Neural-network predictions for materials that may not exist:

We ran ML-r²SCAN on K₂LiCuF₆ (#14) and found that its effective mass of electrons is 15.0 m0.

When NaTl3Te2 (C2/m) is calculated with ML-r2SCAN+rVV10, the effective mass of electrons is 0.38 m0.